Estimates, from a fitted model

ML-estimated electronic permittivity:
FeW₂Se₄ (Cc), 14.8
Al0.5In0.5N, 5.1
Gd₀.₉₅Eu₀.₀₅MnPO, 8.4
LiGeBrO, 4.06
Cr₂Cu₀.₁Fe₀.₉S₄, 11.8
CeSiBiO₅, 3.93
TeCl2 (Fm-3m), 5.1
Mg3Ge5Br26, 3.60